These calculated values have been blurred a little, so none is exact

Task: estimate the approximate HSE06 result for the (Nᵢ–Sn_Hf) defect complex in m-HfO₂ (remark: N_i can rearrange into a lower defect).
Answer: binding energy (positive if they attract) (Sn_Hf(0) + N_i(+3) → Sn_Hf–N_i(+3)) 0.32 eV